At the ML-r²SCAN+U level, Fe2 Mo2 O9 Sc1 [Cmc2₁] shows a shear modulus of 69 GPa.
At the ML-r2SCAN level, Ge18 Si5 [I4̄3m] shows a shear modulus of 55 GPa.
According to ML-r²SCAN+U, Cu4 Fe2 Se15 Sr4 Y2 [Fmmm] has a shear modulus of 20.3 GPa.
At the ML-r2SCAN level, F14 Ge3 Pd1 Rb6 [Pna2₁] shows a shear modulus of 8.0 GPa.